Al1 Nb3 O6 (space group No. 182) by ML-r²SCAN => bulk modulus B_0 211 GPa
Ni2 Pd27 Pt1 Sn4 Sr2 (space group No. 107) by ML-r²SCAN => bulk modulus B_0 149 GPa
Na1 O21 Ra3 Ta3 Ti5 (space group No. 36) by ML-r²SCAN => bulk modulus B_0 145 GPa
As4 Sc6 Se5 Sn1 (space group No. 5) by ML-r2SCAN+rVV10 => bulk modulus B_0 66 GPa
Be1 In2 Se4 (space group No. 111) by ML-r2SCAN+rVV10 => bulk modulus B_0 45 GPa
Al2 Cr1 O5 (space group No. 225) by ML-r²SCAN => bulk modulus B_0 252 GPa
Ba1 Cu4 O8 Ra1 (space group No. 2) by ML-r2SCAN+U => bulk modulus B_0 56 GPa
Au4 Sc1 Zn1 (space group No. 12) by ML-r²SCAN => bulk modulus B_0 131 GPa
Be1 N2 Th1 (space group No. 92) by ML-r²SCAN => bulk modulus B_0 166 GPa
Nb4P3N (space group P-6m2) by ML-r2SCAN+rVV10 => bulk modulus B_0 225 GPa
Ca1 O8 Te3 (space group No. 15) by ML-r²SCAN => bulk modulus B_0 69 GPa
Mo1 Ni1 Rh2 (space group No. 123) by ML-r²SCAN => bulk modulus B_0 274 GPa
HfPtB4 (space group Pbam) by ML-r²SCAN => bulk modulus B_0 252 GPa
Mo1 O4 Sn1 (space group No. 33) by ML-r²SCAN => bulk modulus B_0 73 GPa
SrO2As2C (space group I4/mmm) by ML-r²SCAN => bulk modulus B_0 49 GPa
C3 La4 (space group No. 12) by ML-r²SCAN => bulk modulus B_0 50 GPa